None of the values below was calculated or measured; each is a machine-learned estimate of what the named method would yield. Some random noise has been added.

Based on surrogate r2SCAN+rVV10, the work of adhesion (energy per area to part the interface into relaxed surfaces, leaving the impurity where the energy is lower) for Ni(111)/PtCoO2(01-12) (delafossite structure) with 2/3 ML of C between film and substrate (remark: this method has passed no lab check, and failed one on pairs that react) is estimated at 1.6 J/m2.
For reference, the surrogate HSE06 neutral-interstitial binding energy for the Zn interstitial trapped by a single As2V defect in germanium is about 4.4 eV.
What does surrogate HSE06 give for the binding energy (energy released when two neutral defects form a neutral pair) of substitutional Sb on the O site directly beside the Cr interstitial in θ-Al2O3? 4.3 eV.
Surrogate HSE06 binding energy (cost of moving the two defects far apart, all species neutral) for the Re-on-Ge substitution directly beside interstitial Mo in Ge: about 2.3 eV.
Modelling the P-on-Si substitution at an interface site in the Pt3Si/SiGe(001) stack (remark: an idealized interface) with surrogate r2SCAN, one finds that the segregation energy (dopant energy at the best interface site minus that inside the semiconductor) is about -1.0 eV.
Turning to an extra Al atom between lattice sites immediately neighbouring a single Ru interstitial in ZnO (P63mc), the surrogate HSE06 neutral binding energy (referenced to the two isolated neutral defects, positive if pairing is favoured) amounts to 1.0 eV.
If you need the binding energy (drop in energy from two distant neutral defects to one neutral pair) for a substitutional Mn atom directly beside a single Ti interstitial in Si, surrogate HSE06 gives about 2.8 eV.
The surrogate r2SCAN functional places the segregation energy (dopant energy at the best interface site minus that inside the semiconductor) for N occupying one Ge site at the plane of contact between Rh and Ge(110) (remark: an idealized interface) at about -1.4 eV.
The surrogate r2SCAN functional places the bulk-to-interface transfer energy (dopant energy at the best interface site minus that in the semiconductor) for interstitial Cr at the Si(111) face beneath a layer of YCu2 (remark: an idealized interface) at -1.4 eV.
In this work, the interstitial detachment energy (cost of moving the added interstitial far from the cluster, all species neutral) for the Te2V cluster in Si after capturing the Cu interstitial at the surrogate HSE06 level is 3.2 eV.
In the case of a single Ru adatom and one Zr atom adsorbed on the sheet side by side in monolayer MoS2 (remark: all defects neutral), the pair binding energy from surrogate HSE06 is 2.1 eV.
Property: interfacial work of separation (both surfaces relaxed, impurity retained by the one that binds it more strongly); system: Au(001) on TaC(001) (rock salt structure) with Ti at a coverage of 0.56 ML trapped beneath the film (remark: not checked against measurements); surrogate r2SCAN value: about 2.0 J/m2.
The surrogate r2SCAN+rVV10 relaxed separation work for a layer of NiAl(110) on a substrate of antifluorite-type Li2O(110) with 9.1 B atoms per square nanometre sandwiched between them (remark: this method failed a lab check: a work of adhesion's change between two substrates) is 2.0 J/m2.
For the S interstitial at the buried interface of YPb2-covered SiGe(110) (remark: an idealized interface), we find the surrogate r2SCAN dopant segregation energy (best interface site relative to the semiconductor interior, negative if the interface is preferred) to be -3.54 eV.
